compound & method & n-type Schottky barrier [eV] \\
\hline
V(110) on SiO2(101) (α-cristobalite structure) & ML-r2SCAN+rVV10 with HSE06 band edges & 3.2 \\